| formula | symmetry | method | predicted band gap with SOC [eV] |
|---|---|---|---|
| Pt₃IrIn₄ | P4/mmm, No. 123 | ML-r2SCAN | 0.00 |
| Mg₃Pt₂In | Fd-3m, No. 227 | ML-r2SCAN | 0.00 |
| NiRh₂Zn | I-4m2, No. 119 | ML-r2SCAN | 0.00 |
| La₆GeBi₅ | C2/m, No. 12 | ML-r²SCAN+rVV10 | 0.00 |
| Y₄FeSb₂O₁₀ | Pbcm, No. 57 | ML-HSE06 | 2.25 |
| KSrBP2O8 | Cc | ML-r2SCAN | 6.14 |
| La4NiPb8 | Pmm2 | ML-r2SCAN | 0.00 |
| ordered Cd₀.₇₅Zn₀.₂₅Se | Pmn2₁, No. 31 | ML-HSE06 | 1.63 |